Within ML-r²SCAN+rVV10, tellurium disulfide (#5) (at 300 K) is found to have an isotopically pure lattice thermal conductivity of 2.22 W/(m K).

a largely disordered HfSr gate on a-Al2O3 was studied in ML-r2SCAN meta-GGA (remark: a learned potential made the glass), where its unrelaxed work of separation equals 3.56 J/m².

Within ML-r²SCAN with HSE06's shift, TiSrYOx glass (Ti:Sr:Y = 54:37:9) (remark: a learned potential made the glass; this method failed a lab check) is found to have a predicted Tauc gap of 4.56 eV.

A single Ti ↔ V site swap in TiV2O4 (#227) (charge: 0) was studied in ML-r²SCAN+U, where its energy to exchange two nearby atoms equals 0.89 eV.

Pm-3m ErMg(100) on P3121 GeO2(10-10) was studied in ML-r²SCAN+rVV10 with HSE06 band edges (remark: this method failed a lab check; 4f levels left out), where its electron barrier equals 0.27 eV.

Within ML-DD-RSH-CAM, O-site N (NO) in Ba2CaZrH2O4 (#123) (remark: further charges may be stable) is found to have a transition level above valence band (0/-1) of 2.62 eV.

BaRa3O4 (#65) was studied in ML-r2SCAN meta-GGA, where its mean linear thermal expansion at 300 K equals 15.8 ppm/K.

Within ML-r²SCAN+rVV10, a film of Pm-3m YAg(110) on P-62m CaP(10-10) (remark: this method failed a lab check) is found to have a work of separation of 1.75 J/m².

the junction between In0.4375Al0.5625As0.75P0.25 and AlGaP (Al content 37.5%) grown on GaP(001) was studied in ML-HSE06+SOC (remark: this method failed a lab check), where its electron barrier from the first layer into the second equals 0.24 eV.

diniobium pentoxide (#12) was studied in ML-HSEsol (remark: without LO-TO splitting), where its highest zone-center phonon equals 954 cm-1.

amorphous Co40B28Al13Fe19 was studied in ML-r2SCAN meta-GGA (remark: a learned potential made the glass), where its formation energy equals -0.09 eV/atom.

Within ML-r²SCAN+rVV10 with HSE06 band edges, monolayer MoS2 on VSe2 (remark: this method failed a lab check) is found to have an electron barrier of 0.99 eV.

Within ML-HSE06+SOC, the junction between Ge and Si0.71875Ge0.15625Sn0.125 grown on Ge0.875Sn0.125(110) (remark: this method failed a lab check) is found to have a hole barrier from the first layer into the second of 0.34 eV.

P63/mmc Ru(10-11) deposited on Pnma CaZrO3(100) was studied in ML-r²SCAN+rVV10 with HSE06 band edges (remark: this method failed a lab check), where its electron barrier equals 1.86 eV.

C8H15Cl3N2O4 (#4) was studied in ML-HSE06 hybrid DFT, where its predicted band gap equals 5.67 eV.

Within ML-r²SCAN+rVV10, amorphous Ge29In3Te68 (remark: a learned potential made the glass) is found to have a density of 5.45 g/cm³.